Machine-learning estimates, not calculations

Q: What does estimated HSE06 give for the Be_C-Ge_Si pair in 3C-SiC?
A: The binding energy in the neutral charge state is 0.42 eV.

Q: What does ML-estimated HSE06 give for Hf substituting for Ga directly beside a single Ge atom replacing In in CuAu-I ordered InGaAs2 (space group P-4m2) (an ordered alloy)?
A: The binding energy evaluated at the valence band's top is -0.23 eV.

Q: What does surrogate HSE06 give for Sc at a site normally held by Ga as a nearest neighbour of Be occupying one Ga site in zinc-blende GaAs?
A: The binding energy (positive if they attract) (between neutral defects) is 0.03 eV.

Q: What does ML-predicted HSE06 give for a complex of an Al atom occupying a Ge site and Sr on the Ge site in quartz-type GeO2?
A: The binding energy of the complex formed via Al_Ge(-1) + Sr_Ge(-1) → Al_Ge–Sr_Ge(-2) is 0.11 eV.

Task: estimate the estimated HSE06 result for the As_Ge-Zn_Ge pair in germanium.
Answer: complex binding energy, As_Ge(+1) + Zn_Ge(-2) → As_Ge–Zn_Ge(-1) 0.87 eV

Q: What does surrogate HSE06 give for the 1NN complex of one Na atom in an interstitial position with a single O vacancy in α-quartz SiO2?
A: The reaction energy gain for v_O(0) + Na_i(-1) → v_O–Na_i(-1) is 0.97 eV.

Task: estimate the ML-predicted HSE06 result for the Ge-on-Al substitution adjacent to substitutional As on the Al site in corundum (Al2O3).
Answer: binding energy (positive if they attract) (As_Al(-2) + Ge_Al(-3) → As_Al–Ge_Al(-5)) -0.59 eV

Q: What does ML-predicted HSE06 give for the N_O-Co_i complex in β-Ga2O3 (space group C2/m)?
A: The charge-conserving binding energy for N_O(-1) + Co_i(+1) → N_O–Co_i(0) is 0.68 eV.

Q: What does estimated HSE06 give for lutetium at an aluminum site beside substitutional carbon on the nitrogen sublattice in wurtzite AlN (space group P63mc) (remark: shallow levels aren't counted)?
A: The +3/+1 thermodynamic level (from VBM) is 0.6 eV.

Q: What does surrogate HSE06 give for a complex of Hf substituting for B and an extra, interstitial Cr atom in h-BN (remark: shallow levels aren't counted)?
A: The location of ε(+2/+1) above the valence band edge is 2.09 eV.

Task: estimate the surrogate HSE06 result for a complex of a sulfur atom occupying an oxygen site and a hydrogen atom at an interstitial site in rutile TiO2.
Answer: complex binding energy for total charge 0 -0.04 eV

Q: What does ML-predicted HSE06 give for Ag substituting for Si immediately neighbouring Zr at a site normally held by Si in beta-Si3N4 (remark: shallow levels aren't counted)?
A: The ε(-2/-3) measured down from the conduction band edge is 2.85 eV.

Q: What does ML-estimated HSE06 give for the nearest-neighbour pair of the H interstitial and a single Ag atom replacing C in C (space group Fd-3m)?
A: The binding energy of the complex formed via Ag_C(0) + H_i(0) → Ag_C–H_i(0) is 3.53 eV.

Task: estimate the ML-predicted HSE06 result for S on O's site next to W on Zr's site in Hf0.5Zr0.5O2 in hafnia's polar orthorhombic form, with Hf and Zr in alternate (001) planes.
Answer: binding energy (positive if they attract) (S_O(0) + W_Zr(-1) → S_O–W_Zr(-1)) 0.8 eV

Q: What does ML-estimated HSE06 give for the nearest-neighbour configuration of Ca substituting for Hf and Cu occupying one Hf site in monoclinic HfO2 (space group P21/c) (remark: shallow levels aren't counted)?
A: The -2/-3 level relative to the VBM is 1.76 eV.

Task: estimate the estimated r2SCAN result for interstitial manganese diffusion in BAs (space group F-43m) (zinc-blende, charge +3).
Answer: hopping barrier for long-range diffusion 2.06 eV

Task: estimate the estimated r2SCAN result for interstitial vanadium diffusion in Si (space group Fd-3m, cubic) (diamond-cubic, +1 charge state).
Answer: migration barrier 1.23 eV

Task: estimate the ML-HSE06 result for Ga substituting for In in the first coordination shell of a single Mn interstitial in bixbyite In2O3 (space group Ia-3).
Answer: binding energy, neutral complex from neutral partners 0.35 eV

Q: What does surrogate HSE06 give for the Mg_Zr-Re_Zr pair in monoclinic ZrO2 (space group P21/c)?
A: The complex binding energy for total charge -1 is 0.56 eV.

Q: What does ML-estimated HSE06 give for interstitial O directly beside interstitial Cu in wurtzite GaN (space group P63mc)?
A: The defect-pair binding energy for Cu_i(+2) + O_i(0) → Cu_i–O_i(+2) is 0.57 eV.

Task: estimate the ML-predicted HSE06 result for a nearest-neighbor pair of an extra, interstitial Fe atom and C at an O site in hafnon, HfSiO4 (remark: shallow levels aren't counted).
Answer: 0/-1 level, VBM-referenced 4.54 eV

Q: What does ML-HSE06 give for interstitial Be beside Al substituting for Sc in bixbyite Sc2O3?
A: The binding energy (positive if they attract) (Al_Sc(-1) + Be_i(0) → Al_Sc–Be_i(-1)) is 0.66 eV.

Q: What does surrogate HSE06 give for the As_S substitutional defect as a nearest neighbour of Cu on the Mo sublattice in molybdenite (MoS2) (space group P63/mmc) (remark: shallow levels aren't counted)?
A: The position of the 0/-1 level above the VBM is 0.4 eV.

Q: What does estimated HSE06 give for S occupying one O site and a single Zr atom replacing In on neighbouring sites in InGaZnO4 (space group P2/m) (an ordered alloy) (remark: shallow levels aren't counted)?
A: The location of ε(+5/+3) above the valence band edge is 0.3 eV.